Q: What does ML-r2SCAN+rVV10 give for La2CrSe6 (#12)?
A: The lowest bare plasma energy over all polarisations is 0.95 eV.

Q: What does ML-DFT-r2SCAN give for NbCo2B2MoRu2 (#10)?
A: The lowest bare plasma energy over all polarisations is 2.49 eV.

Task: estimate the ML-DFT-r2SCAN result for MgPd6Zn5 (#65).
Answer: lowest bare plasma energy over all polarisations 5.78 eV

Q: What does ML-DFT-r2SCAN give for BaMnCa2Si2 (#164)?
A: The lowest bare plasma energy over all polarisations is 0.99 eV.

Task: estimate the ML-DFT-r2SCAN result for La2PdAu (#11).
Answer: lowest bare plasma energy over all polarisations 3.80 eV

Q: What does ML-DFT-r2SCAN give for Ca5In4Ga7NiSn (P-1)?
A: The lowest bare plasma energy over all polarisations is 3.37 eV.

Task: estimate the ML-DFT-r2SCAN result for LaMgAl6 (#149).
Answer: lowest bare plasma energy over all polarisations 4.03 eV

Q: What does ML-DFT-r2SCAN give for Sr2PtIn3 (#194)?
A: The lowest bare plasma energy over all polarisations is 3.24 eV.

Task: estimate the ML-DFT-r2SCAN result for Zr2Al3Sn3Pd21 (#119).
Answer: lowest bare plasma energy over all polarisations 2.23 eV

Q: What does ML-DFT-r2SCAN give for Zr2TiAl (P4/mmm)?
A: The lowest bare plasma energy over all polarisations is 2.52 eV.

Task: estimate the ML-DFT-r2SCAN result for Zr3Mn2In2Ag10Ge3Pt15 (#99).
Answer: lowest bare plasma energy over all polarisations 2.38 eV

Q: What does ML-DFT-r2SCAN give for CaIr5Zn7 (#44)?
A: The lowest bare plasma energy over all polarisations is 2.32 eV.

Task: estimate the ML-DFT-r2SCAN result for CTaMo6 (#38).
Answer: lowest bare plasma energy over all polarisations 5.44 eV

Task: estimate the ML-DFT-r2SCAN result for Y2Mg3Ti4Pt8 (#19).
Answer: lowest bare plasma energy over all polarisations 1.69 eV

Q: What does ML-DFT-r2SCAN give for La2Pd2Sn (#127)?
A: The lowest bare plasma energy over all polarisations is 3.19 eV.

Q: What does ML-DFT-r2SCAN give for Cu5Ga3 (#65)?
A: The lowest bare plasma energy over all polarisations is 7.92 eV.

Task: estimate the ML-DFT-r2SCAN result for Sr2AcSn (#139).
Answer: lowest bare plasma energy over all polarisations 1.64 eV

Q: What does ML-DFT-r2SCAN give for Sn2NiB6 (#55)?
A: The lowest bare plasma energy over all polarisations is 2.45 eV.

Q: What does ML-DFT-r2SCAN give for CaPd2Al10 (#51)?
A: The lowest bare plasma energy over all polarisations is 3.44 eV.

Q: What does ML-DFT-r2SCAN give for Fe4SrZn5 (#123)?
A: The lowest bare plasma energy over all polarisations is 2.34 eV.

Task: estimate the ML-DFT-r2SCAN result for Co20Al3B6 (#225).
Answer: lowest bare plasma energy over all polarisations 2.38 eV

Task: estimate the ML-DFT-r2SCAN result for Ti2MoGe (#123).
Answer: lowest bare plasma energy over all polarisations 3.72 eV

Task: estimate the ML-DFT-r2SCAN result for Zr3AlPt12 (#123).
Answer: lowest bare plasma energy over all polarisations 2.22 eV

Q: What does ML-DFT-r2SCAN give for La2Ga3Mn3 (#47)?
A: The lowest bare plasma energy over all polarisations is 2.10 eV.